Surrogate-model predictions for materials that may not exist.

junction between In₀.₁₈₇₅Ga₀.₈₁₂₅As₀.₁₈₇₅Sb₀.₈₁₂₅ and InAsSb (12.5% Sb), (110) orientation, at the in-plane lattice constant of GaSb | ML-HSE06 + SOC (remark: this method failed a lab check) | hole barrier from the first layer into the second 0.39 eV